Q: What does ML-r2SCAN+rVV10 give for Ta(NH3)3F5 (space group Fmmm, no. 69)?
A: The electron effective mass is 8.7 m_0.

Task: estimate the ML-r2SCAN+U result for LiVO(AsO4) (space group P21/m, no. 11).
Answer: estimated VBM–CBM gap 1.67 eV

Q: What does ML-r2SCAN+rVV10 with HSE06 band edges give for monolayer ZrSe2 contacted by TiC(100) (remark: this method failed a lab check)?
A: The electron injection barrier is 0.25 eV.

Q: What does ML-HSE06 with spin–orbit coupling give for the junction between AlAs0.6875Sb0.3125 and Al0.5Ga0.5As0.625Sb0.375 on Ge(110) (remark: this method failed a lab check)?
A: The electron barrier from AlAs0.6875Sb0.3125 into Al0.5Ga0.5As0.625Sb0.375 is 0.27 eV.

Task: estimate the ML-r²SCAN result for TiPt8 on InAlP2(001).
Answer: interfacial energy σ -0.13 J/m^2

Task: estimate the ML-r2SCAN+rVV10 result for Cs4VP2S7 (space group C2/m).
Answer: direction-averaged phonon thermal conductivity of the isotopically pure crystal at 300 K from the Boltzmann transport equation with r2SCAN 0.55 W/(m K)

Q: What does ML-r2SCAN+rVV10 give for B7H9NO6S (space group P-1)?
A: The electron effective mass is 3.8 m_0.

Q: What does ML-r2SCAN+rVV10 give for monolayer BiOBr contacted by 1T-TaS2?
A: The energy per unit area to separate the interface into unrelaxed slabs is 0.24 J/m^2.